Machine-learned estimates follow: all values approximate what the named method would give, and none is a calculation or measurement. Some random noise has been added.

The ML-HSE06 prediction for the binding energy (neutral pair from neutral constituents, positive = bound) of interstitial Al next to interstitial H in Cu2O (Pn-3m) is 2.28 eV.
The value we adopt for the ML-HSE06 binding energy (positive if they attract) (between neutral defects) of a B vacancy complexed with an interstitial Na atom in cubic BAs is 3.2 eV.
The table lists the ML-r2SCAN segregation energy (minimum dopant energy over interface sites minus its energy within the semiconductor) for the Sc3In (relaxed from COD 2310365)/Si(110) heterointerface hosting the Ga-on-Si substitution (remark: an idealized interface) as about -0.8 eV.
In the case of Al at an interstitial site at the junction of La and Ge(110) (remark: an idealized interface), the bulk-to-interface segregation energy from ML-r2SCAN is about -3.21 eV.
If you need the best-site segregation energy (interface minus semiconductor interior) for the Pd2Ge/Ge(111) heterointerface hosting the Pt_i defect (remark: an idealized interface), ML-r2SCAN gives -2.1 eV.
Checked the ML-HSE06 binding energy for neutral defects (energy released on pairing) for Fe at an interstitial site adjacent to As on a lattice site (Feᵢ–As_Si) in elemental silicon-I and got about 0.28 eV.
With the ML-r2SCAN functional, the relaxed interfacial work of separation for Ag(111) in contact with Ta-terminated tungsten carbide-type TaN(10-11) across an interface containing 14.2 atoms of Zr per square nanometre (remark: not checked against measurements) works out to about 2.32 J/m².
If you need the incremental binding energy (separate cluster and interstitial minus the combined complex, all neutral) for the complex formed when the Cr_i defect joins a single P4V defect in Si, ML-HSE06 gives 2.39 eV.
The entry for the Ta–Cd complex (Ta_{Ge}–Cd_{Ge}) in diamond-cubic Ge (Fd3̄m, no. 227) records the ML-HSE06 binding energy (positive if they attract) (between neutral defects) as 1.0 eV.
For TiSi(001) coated with Ga(010), with Ti at 8.5 atoms per nm² at the boundary (remark: not checked against measurements), the ML-r2SCAN interfacial work of separation is 3.2 J/m².
This section concerns the Sr–Ba complex (SrSi–BaSi) in diamond cubic Si (Fd-3m, cubic), whose Eb (positive means attraction) for neutral defects in ML-HSE06 is 2.6 eV.
The ML-HSE06 result for the binding energy of the complex (neutral defects, positive if bound) of a Mn–As defect pair (Mn_i–As_N) in aluminum nitride (AlN) is 1.33 eV.
Q: What is the ML-HSE06 pairing energy (positive means attraction) for neutral pair from neutral constituents for a pair made of the vanadium interstitial and substitutional Ni on the Ge site in rutile GeO<sub>2</sub>? A: 4.7 eV.
Going by ML-r2SCAN+rVV10, the relaxed work of separation (cost per unit area of detaching the film, with the impurity on the more favourable face) for Sn(100) deposited over an amount of H equivalent to 2/3 ML on β-gallia-type Ga2O3(100) (remark: this method failed a lab check: a work of adhesion's change between two substrates) should be 0.43 J/m².
